{"formula": "amorphous Si81Al16Y3 oxide", "xc": "ML-r2SCAN+rVV10", "remark": "a learned potential made the glass", "elastic modulus [GPa]": 72}
{"formula": "InP0.6875As0.3125/GaSb0.125As0.875 heterojunction on a (001) Zn0.375Cd0.625Se substrate", "xc": "ML-HSE06 + spin-orbit coupling", "remark": "this method failed a lab check", "ΔE_v (first layer relative to the second layer) [eV]": -0.5}
{"formula": "sodium tetraselenoantimonate", "sg": "R3c, rhombohedral", "xc": "ML-r2SCAN+rVV10", "valence-band hole effective mass [mₑ]": 1.3}
{"formula": "BL In2Te5 (SG #15)", "xc": "ML-r2SCAN+rVV10", "remark": "this method failed a lab check", "energy per unit area required to separate the layers [J m⁻²]": 0.28}
{"formula": "WV3 on amorphous HfO2", "xc": "ML-r2SCAN", "remark": "a learned potential made the glass", "unrelaxed W_sep [J m⁻²]": 3.4}
{"formula": "thortveitite-type Y2Si2O7(110)/Fe(110) interface", "xc": "ML-r2SCAN+rVV10 with HSE06 band edges", "Φ_Bn [eV]": 2.2}
{"formula": "LiNbRuAl", "sg": "F-43m, cubic", "xc": "ML-r2SCAN", "compression modulus [GPa]": 164}
{"formula": "MgSi10C10", "sg": "R3m, rhombohedral", "xc": "ML-r2SCAN", "average lattice thermal conductivity κ_L at room temperature without isotope scattering (Boltzmann transport equation, r2SCAN) [W/m-K]": 139}
{"formula": "MgMoSeO6", "sg": "P21212, orthorhombic", "xc": "ML-r2SCAN+rVV10", "compression modulus [GPa]": 63}
{"formula": "ErH2", "sg": "Fm-3m", "xc": "ML-r2SCAN", "modulus of rigidity [GPa]": 63}
{"formula": "Sm2OSe2(001)", "sg": "P21/c, monoclinic", "case": "from the bulk band edges", "xc": "ML-HSE06", "remark": "4f levels left out", "IP [eV]": 6.2}
{"formula": "Zr2Re3Zn(10-11)", "sg": "R-3m, rhombohedral", "xc": "ML-r2SCAN", "surface energy σ [J m⁻²]": 2.6}
{"formula": "Y3RuTe2", "sg": "Immm", "case": "(150) surface", "xc": "ML-r2SCAN", "electron work function [eV]": 3.3}
{"formula": "a-Pb0.64Sb0.28S0.08", "xc": "ML-r2SCAN+rVV10", "remark": "a learned potential made the glass", "elastic modulus [GPa]": 28}
{"formula": "sinoite-type Si2N2O(110)/Pt3Sn(111) interface", "xc": "ML-r2SCAN+rVV10 with HSE06 band edges", "Φ_Bn [eV]": 4.7}
{"formula": "P6/mmm ThNi2(0001) on Cmcm BaPdS2(110)", "xc": "ML-r2SCAN+rVV10", "remark": "this method failed a lab check", "work per unit area to separate the interface into two free surfaces [J m⁻²]": 2.3}
{"formula": "Cs2MgGeTe4", "sg": "P4/nbm, tetragonal", "xc": "ML-r2SCAN+rVV10", "modulus of rigidity [GPa]": 10}
{"formula": "AlAs(110) with a Pt2Ga3 overlayer", "xc": "ML-r2SCAN with HSE06 band edges", "remark": "this method failed a lab check", "Φ_Bn [eV]": 1.0}
{"formula": "Mg3P8Te3", "sg": "P21/m, monoclinic", "xc": "ML-r2SCAN+rVV10", "compression modulus [GPa]": 38}
{"formula": "TiO2(101) (rutile type)/Cu(001) interface", "xc": "ML-r2SCAN+rVV10 with HSE06 band edges", "Φ_Bn [eV]": 0.4}
{"formula": "PdGa3O6H2", "sg": "P-3m1", "case": "(0001) surface", "xc": "ML-r2SCAN", "surface energy σ [J m⁻²]": 0.5}
{"formula": "a-In0.31Al0.26B0.24P0.19O1.69", "xc": "ML-r2SCAN+rVV10", "remark": "a learned potential made the glass", "formation energy per atom [eV/atom]": -2.5}
{"formula": "Co0.76Pd0.24 amorphous alloy", "xc": "ML-r2SCAN", "remark": "a learned potential made the glass", "formation energy per atom [eV/atom]": 0.1}
{"formula": "Ca3U2N6", "sg": "C2/m", "xc": "ML-HSE06", "estimated VBM–CBM gap [eV]": 2.5}